Formula & Space group & Functional & Remark & Predicted band gap [eV] \\
\hline
Ba$_{3}$Ho$_{2}$Ru$_{12}$O$_{36}$ & R$\bar{3}$m & ML-HSE06 hybrid DFT & 4f levels left out & 1.7 \\
BeZn$_{2}$Ge$_{3}$N$_{6}$ & P$\bar{1}$ & ML-DD-RSH-CAM with spin-orbit coupling & - & 4.1 \\
Cu$_{2}$GaBO$_{4}$ & I$\bar{4}$ & ML-HSE06 hybrid DFT & - & 1.6 \\
CH & R-3m & ML-HSE06 with spin-orbit coupling & - & 4.7 \\
Ca$_{3}$TeF$_{3}$ & R$\bar{3}$ & ML-HSE06 hybrid DFT & - & 1.5 \\
BiSn2NbV8O28 & P21/c & ML-HSE06 hybrid DFT & - & 3.6 \\
MgAg$_{2}$Al$_{8}$ & C2/m & ML-HSE06 hybrid DFT & - & 0.0 \\
BeNLi & Pc & ML-HSE06 hybrid DFT & - & 3.9 \\